{"compound": "P-421m BaTe3(100) on P-4m2 AlInAs2(112) [zincblende (110)]", "method": "ML-r²SCAN+rVV10 with HSE06 band edges", "valence offset (film less substrate) [eV]": -0.34}
{"compound": "P3̄m1 MgBr₂(0001) grown on Fm3̄m Mg₂Sn(110)", "method": "ML-r²SCAN+rVV10 with HSE06 band edges", "valence offset (film less substrate) [eV]": -4.40}
{"compound": "Pnma YF₃(010) grown on P6₃/mmc MoS₂(0001)", "method": "ML-r²SCAN+rVV10 with HSE06 band edges", "valence offset (film less substrate) [eV]": -5.07}
{"compound": "P3̄m1 MgI₂(0001) grown on Pbam Ca₂SnO₄(010)", "method": "ML-r²SCAN+rVV10 with HSE06 band edges", "valence offset (film less substrate) [eV]": -0.30}
{"compound": "R3̄ MgPdF₆(011̄2) grown on F4̄3m BP(100)", "method": "ML-r²SCAN+rVV10 with HSE06 band edges", "valence offset (film less substrate) [eV]": -2.77}
{"compound": "P3̄m1 MgBr₂(0001) grown on I4̄2d CdSnP₂(100)", "method": "ML-r²SCAN+rVV10 with HSE06 band edges", "valence offset (film less substrate) [eV]": -2.61}
{"compound": "P3̄m1 BaMg₂Sb₂(0001) grown on R3̄m NaInSe₂(011̄2), lattice match 2", "method": "ML-r²SCAN+rVV10 with HSE06 band edges", "valence offset (film less substrate) [eV]": 1.68}
{"compound": "Fddd RuAl2(111) on Imma BaPbO3(121)", "method": "ML-r²SCAN+rVV10 with HSE06 band edges", "valence offset (film less substrate) [eV]": 1.83}
{"compound": "C2/m Zn2V2O7(110) on P3221 SiO2(10-10)", "method": "ML-r²SCAN+rVV10 with HSE06 band edges", "valence offset (film less substrate) [eV]": 0.63}
{"compound": "Pm-3m LaAlO3(100) on Ia-3 Sc2O3(100)", "method": "ML-r²SCAN+rVV10 with HSE06 band edges", "valence offset (film less substrate) [eV]": 0.43}
{"compound": "Fd3̄m CoAl₂O₄(111) grown on Pn3̄m Cu₂O(110), lattice match 2", "method": "ML-r²SCAN+rVV10 with HSE06 band edges", "valence offset (film less substrate) [eV]": -1.26}
{"compound": "I4̄2d CdGeAs₂(101) grown on P6̄2m CaAgP(101̄0)", "method": "ML-r²SCAN+rVV10 with HSE06 band edges", "valence offset (film less substrate) [eV]": -0.65}